{"compound": "2L-TaS3", "method": "ML-r2SCAN+rVV10", "remark": "this method failed a lab check", "work of separation [J/m²]": 0.34}
{"compound": "Ba3La2Zr2Si16P28", "space_group": "Pm", "method": "ML-DFT-r2SCAN", "estimated band gap [eV]": 0.3}